Surrogate-model predictions

B2 TbZn (110) on top of orthorhombic Ba₂ZnAs₂ (010); surrogate r²SCAN+rVV10 (remark: this method failed a lab check: work of separation); interface separation energy 1.06 J m-2
orthorhombic YGe₃ (010) on top of hexagonal V₂AlC (0001); surrogate r²SCAN+rVV10; interface separation energy 4.1 J m-2
cubic Ca (100) on top of tetragonal Mo₂B (001); surrogate r²SCAN+rVV10; interface separation energy 2.5 J m-2
trigonal Sb₂Te (0001) on top of α-Ga (100); surrogate r²SCAN+rVV10; interface separation energy 0.65 J m-2
CsCl-type TiRe (100) on top of hexagonal Pm (0001); surrogate r²SCAN+rVV10; interface separation energy 3.69 J m-2
hexagonal LaSeF (10-12) on top of cubic Xe (100); surrogate r²SCAN+rVV10; interface separation energy 0.18 J m-2
cubic FeRh (110) on top of orthorhombic LaLuO₃ (100); surrogate r²SCAN+rVV10 (remark: this method failed a lab check: work of separation); interface separation energy 1.87 J m-2
rhombohedral LiPb (10-11) on top of tetragonal K₂PdCl₄ (001); surrogate r²SCAN+rVV10 (remark: this method failed a lab check: work of separation); interface separation energy 1.24 J m-2
La (001) deposited on RuB₂ (210); surrogate r²SCAN+rVV10 (remark: this method has passed no lab check, and failed one on pairs that react); work of interfacial separation per unit area 3.07 J m-2
hexagonal Ti (10-11) on top of orthorhombic perovskite YScO₃ (110); surrogate r²SCAN+rVV10 (remark: this method failed a lab check: work of separation); interface separation energy 2.41 J m-2
P6/mmm TiB2(10-12) on I4/mcm TlInSe2(100); surrogate r²SCAN+rVV10 (remark: this method failed a lab check: work of separation); interface separation energy 1.86 J m-2
cubic CoSi (100) on top of tetragonal Ta₂B (211); surrogate r²SCAN+rVV10; interface separation energy 4.5 J m-2
cubic LiCl (100) on top of cubic ScNiSb (110); surrogate r²SCAN+rVV10; interface separation energy 0.5 J m-2
Ag (001) deposited on YSi (010); surrogate r²SCAN+rVV10 (remark: this method has passed no lab check, and failed one on pairs that react); work of interfacial separation per unit area 1.8 J m-2
cubic HfRu (100) on top of tetragonal Ni₂B (211); surrogate r²SCAN+rVV10; interface separation energy 5.08 J m-2
P63/mmc Mo2GaC(0001) on Im-3m Cs(111); surrogate r²SCAN+rVV10; interface separation energy 0.81 J m-2